Output of a DFT surrogate for real and hypothetical materials (not first-principles results):

- La$_{0.9}$Lu$_{0.1}$O$_{0.91}$N$_{0.39}$ on top of monolayer MoS$_{2}$: ML-r2SCAN with hybrid band edges (remark: a learned potential made the glass; this method failed a lab check) electron injection barrier 2.27 eV
- gallium-germanium-selenium-sulfur glass (35 at.% Ga, 6 at.% Ge, 6 at.% Se and 53 at.% S): an ML model of a learned potential ρ$_{mass}$ 3.43 g/cm3